# Estimates from a network trained on simulations for known or invented materials (not calculations)

* C14H8F5O3PCr [P-1]: ML-r²SCAN+rVV10 electron effective mass 8.9 m_e
* Na3NpO4(OH)2·6H2O [C2/c]: ML-r²SCAN+rVV10 electron effective mass 43 m_e
* C11H15ClN4O [P-1]: ML-r²SCAN+rVV10 electron effective mass 6.6 m_e
* GaBaCsF6 [C2/c]: ML-r2SCAN electron effective mass 0.57 m_e
* Ag2CaF4 [C2/m]: ML-r2SCAN electron effective mass 0.62 m_e
* EuCsBr3 [Pnma]: ML-r²SCAN+rVV10 electron effective mass 0.42 m_e
* Mg2SrBr6 [C2/m]: ML-r²SCAN+rVV10 electron effective mass 0.35 m_e
* Bi7YGe6O24 [R3]: ML-r2SCAN electron effective mass 1.55 m_e
* MoMgF6 [R-3]: ML-r²SCAN+U electron effective mass 25.5 m_e
* BiPbCs [P2_12_12_1]: ML-r2SCAN electron effective mass 0.58 m_e
* AlTlRb2F6 [Fm-3m]: ML-r2SCAN electron effective mass 1.09 m_e
* MnNa2P5O15 [P2_1/m]: ML-r²SCAN+U electron effective mass 11.8 m_e
* TlLiBr4 [I-4]: ML-r²SCAN+rVV10 electron effective mass 0.61 m_e
* AgLi2F5 [P-1]: ML-r2SCAN electron effective mass 6.7 m_e
* ScY6LaO12 [P-1]: ML-r2SCAN electron effective mass 0.71 m_e
* K2SiF6 [C2/m]: ML-r²SCAN+rVV10 electron effective mass 0.58 m_e